Estimates, from a fitted model

# ML-estimated band gap [eV]
K₅Li₆B₁₁Se₂₂: 2.82
BiAs3(BaO4)3: 3.57
N₀.₃Sb₀.₇H₄FeBr₃: 2.50
PrS₂Se: 1.56
In₃SbSe₇Sn: 1.40
Zr0.07Ti0.93S3 [P21/m]: 1.07
BaHg₀.₃Zn₀.₇S₂: 2.67
MnSb₂Si: 0.80
La₂Hf₁.₉₄Sn₀.₀₆O₇: 5.09
Cs₂CdSe₂: 3.13
Sr₂GaTaS₆: 1.89
La₀.₀₂Lu₀.₉₈TaO₄: 5.03
Rb₂VO₀.₇Br₅.₃: 1.11
Ge0.8Sn0.2O2: 4.28
CaNiGe₀.₅₆Si₁.₄₄O₆: 4.51
Ba₂InSb₀.₂₅As₀.₇₅Se₅: 1.96
LiCa₀.₇₃Ba₁.₂₇Fe₂N₃: 0.74
Ho₀.₉₅La₀.₀₅N: 1.74
Mn₀.₅Ce₀.₅O₂: 1.99
NdTm₃S₁.₂Se₄.₈: 1.73
Cu2ZnSn0.65Ge0.35S4: 1.66
Pr₃SiO₂N₂.₇I₀.₃: 3.04
BaScCu₀.₉₂Ag₀.₀₈S₃: 2.06
Bi₃S₂I₅: 1.45